Estimated by a model fitted to DFT

According to ML-DFT (r2SCAN), I migration by the vacancy mechanism in C (space group Fd-3m) (diamond-cubic, on C's site, paired with a vacancy of C, charge +1) has a migration barrier of 10.47 eV.
According to surrogate hybrid DFT (HSE06), Ti interstitial migration in cuprite Cu2O (net charge +4) has a migration barrier of 0.89 eV.
According to ML-estimated DFT (r2SCAN), vacancy-mediated Cl diffusion on the As sublattice in zinc blende AlAs (triply positive) has a migration barrier of 2.72 eV.
At the estimated hybrid DFT (HSE06) level, Sn interstitial migration in zircon-type ZrSiO4 (net charge 0) shows a migration barrier of 0.5 eV.